ML estimates for known or invented materials

We ran ML-PBEsol + SOC on intermetallic BaBe$_{13}$ (P$\bar{6}$) and found that its resistivity ρ at 300 K is 24.9 micro-ohm cm.

When intermetallic TbBeIn (P6$_{3}$/mmc) is calculated with ML-r2SCAN, the resistivity ρ at 300 K is 27.8 micro-ohm cm.

When intermetallic Zr$_{13}$Sc$_{2}$Zn$_{3}$Ag (Immm) is calculated with ML-r2SCAN, the resistivity ρ at 300 K is 115 micro-ohm cm.

When the barium zirconium carbide BaZrC$_{2}$ (R$\bar{3}$m) is calculated with ML-PBEsol, the resistivity ρ at 300 K is 40.0 micro-ohm cm.

When intermetallic Pd$_{8}$AgSn$_{2}$ (Imm2) is calculated with ML-r2SCAN, the resistivity ρ at 300 K is 9.8 micro-ohm cm.

We ran ML-r2SCAN on Ni3InAl2 (P6/mmm) and found that its resistivity ρ at 300 K is 7.3 micro-ohm cm.

We ran ML-PBEsol + SOC on intermetallic Ti$_{16}$Ni$_{16}$Pd$_{7}$Au (P4/mbm) and found that its resistivity ρ at 300 K is 77 micro-ohm cm.

We ran ML-r2SCAN on intermetallic Li$_{2}$Sn$_{7}$Ga$_{3}$ (Pbcn) and found that its resistivity ρ at 300 K is 42.5 micro-ohm cm.

When intermetallic BaGaSn (P6$_{3}$/mmc) is calculated with ML-r2SCAN, the resistivity ρ at 300 K is 91 micro-ohm cm.

When intermetallic CaPt$_{2}$ (I4/mmm) is calculated with ML-PBEsol + SOC, the resistivity ρ at 300 K is 16.3 micro-ohm cm.

When Hf$_{11}$C$_{2}$N$_{3}$ (P$\bar{3}$1c) is calculated with ML-r2SCAN, the resistivity ρ at 300 K is 121 micro-ohm cm.

We ran ML-r2SCAN on intermetallic LaRh (Pm$\bar{3}$m) and found that its resistivity ρ at 300 K is 18.5 micro-ohm cm.

We ran ML-PBEsol on intermetallic AgAu$_{2}$Bi$_{2}$ (P4/mbm) and found that its resistivity ρ at 300 K is 34.5 micro-ohm cm.

When intermetallic Sc$_{6}$SnBi (P4/mmm) is calculated with ML-PBEsol + SOC, the resistivity ρ at 300 K is 57 micro-ohm cm.

We ran ML-r2SCAN on Pr$_{6}$YGaNi$_{3}$Ir (P4/mmm) and found that its resistivity ρ at 300 K is 64 micro-ohm cm.

We ran ML-r2SCAN on La2Co (Pnma) and found that its resistivity ρ at 300 K is 121 micro-ohm cm.